Surrogate-model predictions

Calculations on a NbGa3(112) [I4/mmm]/nickel(100) [Fm-3m] junction with ML-estimated r2SCAN+rVV10 yield a work of separation (WoS) of 3.94 J m⁻².

Calculations on Pnma NaMgF3(101) on Pbcn Rh2O3(100) with ML-estimated r2SCAN+rVV10 yield a work of separation (WoS) of 1.68 J m⁻².

With ML-estimated r2SCAN+rVV10, we obtain for P63mc ZnS(10-10) on Fm-3m Cs2SnCl6(111) a work of separation (WoS) of 0.28 J m⁻².

Calculations on a Ni2In3(01-11) [P-3m1]/AuSn4(110) [Ccce] junction with ML-estimated r2SCAN+rVV10 yield a work of separation (WoS) of 1.52 J m⁻².

With ML-estimated r2SCAN+rVV10, we obtain for TiAl-ended Ti3AlC(111) covered by tin(100) (remark: this method has passed no lab check, and failed one on pairs that react) an interfacial cleavage energy of 2.71 J m⁻².

Calculations on an Ir2Si(100) [Pnma]/NbGa3(001) [I4/mmm] junction with ML-estimated r2SCAN+rVV10 yield a work of separation (WoS) of 4.58 J m⁻².

Calculations on a Hf5Al3N(10-10) [P63/mcm]/cobalt aluminide (110) [Pm-3m] junction with ML-estimated r2SCAN+rVV10 yield a work of separation (WoS) of 3.74 J m⁻².

With ML-estimated r2SCAN+rVV10, we obtain for Cmcm HfGe2(010) on I-42m Cu2ZnGeSe4(101) (remark: this method failed a lab check: work of separation) a work of separation (WoS) of 1.87 J m⁻².